Learned estimates of DFT results for possibly hypothetical materials (not first-principles results)

[ML-r2SCAN+rVV10] Pb2MgBr6 (space group P-3), (0001) surface: ionization potential (IP) = 7.3 eV